Crystal	Symmetry	System	Functional	Remark	Charge-state transition level (0/+1) referenced to the VBM [eV]
Ca5Mg5Te8S2	R-3	interstitial Te	ML-HSE06 hybrid DFT	further charges may be stable	0.48
tetragonal S5Y2Zn2	#82	aluminum substitutional on zinc (Al_Zn)	ML-r2SCAN with HSE06 band edges	further charges may be stable	2.78
SrAg2Se2	I41/amd	Se vacancy	ML-DD-RSH-CAM	further charges may be stable	1.01
orthorhombic Ge8Si6Sr	#44	germanium vacancy defect (Vac_Ge)	ML-DD-RSH-CAM	further charges may be stable	0.20
orthorhombic MnNa2O2	#71	lutetium substitutional on oxygen (Lu_O)	ML-r2SCAN with HSE06 band edges	further charges may be stable	1.66
luzonite-type In0.25Ga0.75N	-	nitrogen vacancy defect (Vac_N)	ML-r2SCAN with HSE06 band edges	further charges may be stable	2.11
cubic ordered In0.75Ga0.25P	#215	iron substitutional on gallium (Fe_Ga)	ML-r2SCAN with HSE06 band edges	further charges may be stable	0.01
trigonal ordered Mg0.5Cd0.5Se	#156	cobalt substitutional on cadmium (Co_Cd)	ML-DD-RSH-CAM	further charges may be stable	0.49